Estimated by a model fitted to DFT

P6/mmm TiB2(10-12) on P-62m Pt2Ge(10-10)
functional: surrogate r²SCAN+rVV10
interface separation energy: 4.1 J/m^2

YB₄(110)/V₂MoO₈(010)
functional: surrogate r²SCAN+rVV10
remark: this method failed a lab check: work of separation
interface separation energy: 2.8 J/m^2

Cmcm TaB(010) on I-42d CuInSe2(110)
functional: surrogate r²SCAN+rVV10
remark: this method failed a lab check: work of separation
interface separation energy: 2.8 J/m^2

MnO₂(100)/hexagonal Si₃N₄(112̄0)
functional: surrogate r²SCAN+rVV10
interface separation energy: 2.4 J/m^2

CuAu(001)/MoSi₂(101)
functional: surrogate r²SCAN+rVV10
interface separation energy: 3.6 J/m^2

Au(110)/Zr₃Al₃C₅(0001)
functional: surrogate r²SCAN+rVV10
interface separation energy: 2.8 J/m^2

TiRu(111)/LiTl(111)
functional: surrogate r²SCAN+rVV10
interface separation energy: 2.7 J/m^2

Cr(110) deposited on BaO(001)
functional: surrogate r²SCAN+rVV10
remark: this method failed a lab check: a work of adhesion's change between two substrates
work of interfacial separation per unit area: 1 J/m^2

Pd₂Ge(101̄0)/HgCdO₂(111̄)
functional: surrogate r²SCAN+rVV10
remark: this method failed a lab check: work of separation
interface separation energy: 1.9 J/m^2

Ru(0001)/V₃Sn(111)
functional: surrogate r²SCAN+rVV10
interface separation energy: 5 J/m^2

Ta₂N(101̄0)/Ac(100)
functional: surrogate r²SCAN+rVV10
interface separation energy: 2.9 J/m^2

ErMg(110)/Zr₃Ge(100)
functional: surrogate r²SCAN+rVV10
interface separation energy: 2.6 J/m^2

Na₃OCl(110)/CuGaS₂(110)
functional: surrogate r²SCAN+rVV10
interface separation energy: 0.4 J/m^2

Th(110)/Pd₂₀Te₇(112̄0)
functional: surrogate r²SCAN+rVV10
interface separation energy: 3.7 J/m^2

BaAl₂Te₄(100)/MgPdF₆(112̄0)
functional: surrogate r²SCAN+rVV10
interface separation energy: 1.7 J/m^2

Mo₅Si₃(100)/LiTl(100)
functional: surrogate r²SCAN+rVV10
interface separation energy: 2.1 J/m^2

CuTe(001)/MnTe(101̄0)
functional: surrogate r²SCAN+rVV10
remark: this method failed a lab check: work of separation
interface separation energy: 0.4 J/m^2

Ni₃C(011̄2)/NdRhO₃(001)
functional: surrogate r²SCAN+rVV10
remark: this method failed a lab check: work of separation
interface separation energy: 2.7 J/m^2

BAs(110)/TiS₃(001)
functional: surrogate r²SCAN+rVV10
interface separation energy: 1.1 J/m^2

HfMo₂(100)/Cu₂ZnSiTe₄(001)
functional: surrogate r²SCAN+rVV10
remark: this method failed a lab check: work of separation
interface separation energy: 2.7 J/m^2

P4/mmm NbIr(100) on C2/c BeP2(110)
functional: surrogate r²SCAN+rVV10
remark: this method failed a lab check: work of separation
interface separation energy: 3.3 J/m^2

WS₂(0001)/CuInTe₂(103)
functional: surrogate r²SCAN+rVV10
interface separation energy: 0.2 J/m^2

Fe₂B(001)/CaCd₂P₂(0001)
functional: surrogate r²SCAN+rVV10
remark: this method failed a lab check: work of separation
interface separation energy: 1.9 J/m^2

RuAl(110)/BiOF(001)
functional: surrogate r²SCAN+rVV10
remark: this method failed a lab check: work of separation
interface separation energy: 0.9 J/m^2

Cu(111) on ReB2(10−10) (rhenium diboride structure)
functional: surrogate r²SCAN+rVV10
remark: this method has passed no lab check, and failed one on pairs that react
work of interfacial separation per unit area: 3.9 J/m^2

P-3m1 NiTe2(0001) on C2/m NbSb2(001)
functional: surrogate r²SCAN+rVV10
interface separation energy: 1.8 J/m^2

HfMo₂(100)/CaO(100)
functional: surrogate r²SCAN+rVV10
remark: this method failed a lab check: work of separation
interface separation energy: 1.5 J/m^2

NbP(101)/ZnF₂(110)
functional: surrogate r²SCAN+rVV10
remark: this method failed a lab check: work of separation
interface separation energy: 0.8 J/m^2

CoPt(101)/Mg₃Sb₂(0001)
functional: surrogate r²SCAN+rVV10
remark: this method failed a lab check: work of separation
interface separation energy: 1.9 J/m^2

ErSb(100)/cubic C(111)
functional: surrogate r²SCAN+rVV10
remark: this method failed a lab check: work of separation
interface separation energy: 2.9 J/m^2

Rh(111)/TaRu(101)
functional: surrogate r²SCAN+rVV10
interface separation energy: 5.8 J/m^2

Be(101̄1)/CoAl(110)
functional: surrogate r²SCAN+rVV10
interface separation energy: 4 J/m^2